# Machine-learning estimates for known or invented materials (not simulated directly)

ML-r²SCAN run on V3Pt on amorphous HfO2 (remark: a learned potential made the glass) finished: work of separation W_sep without relaxation = 3.18 J/m2